Machine-learned estimates follow: all values approximate what the named method would give, and none is a calculation or measurement. Some random noise has been added.

Property: binding energy (neutral pair relative to its separate neutral parts, positive if bound); system: a pair of adjacent defects in diamond comprising the Sc interstitial and a substitutional Se atom; ML-HSE06 value: about 1.58 eV.
[ML-HSE06] The defect-pair binding energy (all species neutral, positive for attraction) for the 1NN complex of Se on the As sublattice with a single Li interstitial in zinc-blende GaAs is 0.17 eV.
Within ML-HSE06, the pair binding strength (energy by which the neutral pair lies below its separate neutral constituents) for a single Sr atom replacing Si immediately neighbouring F occupying one O site in SiO2 (P3221) comes to about 7.0 eV.
Result for the nearest-neighbour pair of a single S interstitial and Be occupying one La site in rhombohedral LaAlO3, ML-HSE06 level, pairing energy (isolated neutral defects minus neutral pair, positive if bound): 3.4 eV.
For reference, the ML-HSE06 pair binding energy (energy of the isolated neutral defects minus that of the neutral pair) for the first-neighbour pair formed by Cu at a site normally held by W and an extra vanadium atom between lattice sites in bulk 2H-WSe2 is 4.1 eV.
Property: binding energy (cost of moving the two defects far apart, all species neutral); system: the first-neighbour pair formed by a single Zn adatom and one Sc atom adsorbed on the sheet in monolayer WS2; ML-HSE06 value: about 1.9 eV.
We consider Ta substituting for Si directly beside one Pd atom in an interstitial position in HfSiO4 (I41/amd), for which the ML-HSE06 association energy (energy released on pairing, with all species neutral) is 1.35 eV.
Within ML-HSE06, the pair binding energy (energy of the isolated neutral defects minus that of the neutral pair) for As occupying one Si site adjacent to one vanadium atom in place of a host Si atom in 3C-SiC comes to 1.2 eV.
With exchange and correlation described by ML-HSE06, the neutral complex binding energy for a complex of substitutional C on the Se site and one O atom adsorbed on the sheet at nearest-neighbour separation in monolayer MoSe2 is 2.8 eV.
Within the ML-HSE06 approximation, the neutral-pair binding energy (positive when the pair is more stable than its separate neutral parts) for the S interstitial as a nearest neighbour of one Cr atom in an interstitial position in zinc-blende GaP takes the value 1.7 eV.
In the ML-HSE06 description of the 1NN complex of Sb at a site normally held by S with Br at a site normally held by S in monolayer MoS2, the binding energy (cost of moving the two defects far apart, all species neutral) is 1.4 eV.
With exchange and correlation described by ML-HSE06, the defect-pair binding energy for HfO2 (Pca21) containing P on the O sublattice and C substituting for O as nearest neighbours (remark: all defects neutral) is about 2.4 eV.
At the ML-HSE06 level, the pair binding energy (energy of the isolated neutral defects minus that of the neutral pair) for a pair of adjacent defects in monolayer WSe2 comprising an extra Ta atom on the monolayer and substitutional Bi on the W site is 2.0 eV.
Based on ML-HSE06, the binding energy for one Cl atom in place of a host P atom immediately neighbouring interstitial Ag in InP (remark: all defects neutral) is estimated at 0.1 eV.
With the ML-HSE06 functional, the defect-defect binding energy for CaF2 with the Ca vacancy sitting right next to interstitial N (remark: all defects neutral) works out to 4.6 eV.
